| compound | space group | method | remark | result |
|---|---|---|---|---|
| Tl3Ho5 | P6_3/mcm, #193 | ML-DFT (r2SCAN) | - | formation energy -0.43 eV per atom |
| P42/ncm AuBr(001) on Fd-3m ZrMo2(100) | - | ML-r2SCAN+rVV10 | this method failed a lab check | work of separation 2.93 J/m² |
| SnIrBaCa (101) | Pnma, #62 | ML-RPBE | - | adsorption energy of N by RPBE -0.38 eV |
| amorphous Ta66Te18Bi16 oxide | - | ML-r2SCAN+rVV10 | a learned potential made the glass | Young's modulus 74 GPa |
| Pt2Ac5O12 (001) | C2/m, #12 | ML-DFT (r2SCAN) | - | work function 4.89 eV |
| LiV3CoBr2O5F2 | C2/m | ML-PBEsol+U | - | static dielectric constant 13.9 |
| DyHo3Si10Rh6 (10-11) | P-31m, #162 | ML-DFT (r2SCAN) | - | surface energy 1.48 J/m² |
| In0.5625Al0.4375P/GaAs0.875Sb0.125 on GaAs(001) | - | ML-HSE06+SOC | this method failed a lab check | hole barrier from the first layer into the second -0.91 eV |
| amorphous Se65Ga20Sb8Si7 | - | ML-r2SCAN+D3 | a learned potential made the glass | formation energy -0.42 eV/atom |
| AgTaO3/KTaO3 heterojunction, strained to KTaO3 (001) | - | an ML model of a dielectric-dependent hybrid+SOC | this method failed a lab check | electron barrier from the first layer into the second -0.11 eV |
| cubic MgS (100)/orthorhombic Al4CO4 (110) | - | ML-r2SCAN+rVV10 | this method failed a lab check | work of separation 0.73 J/m² |
| monolayer ZrS2 on Ag(110) | - | ML-r2SCAN+rVV10 | - | unrelaxed work of separation 0.92 J/m² |
| Ba2ZnIn7 | P-4m2 | ML-r2SCAN+rVV10 | - | shear modulus 20.7 GPa |
| Zn2Pd9Pt | P4/mmm, #123 | ML-DFT (r2SCAN) | - | formation energy -0.21 eV per atom |
| amorphous Hf54Te24Ta22 oxide | - | ML-r2SCAN with HSE06's shift | a learned potential made the glass; this method failed a lab check | predicted Tauc gap 4.28 eV |
| Sr0.5Ca0.5HfO3/SrHf0.25Ti0.75O3 on BaSnO3(001) | - | an ML model of a dielectric-dependent hybrid+SOC | this method failed a lab check | hole barrier from the first layer into the second -0.67 eV |